# Approximate values from a learned model for real and hypothetical materials (not calculations)

We ran ML-r²SCANh on YHf5Zr9O29Cl (space group P1) and found that its estimated VBM–CBM gap is 5.2 eV.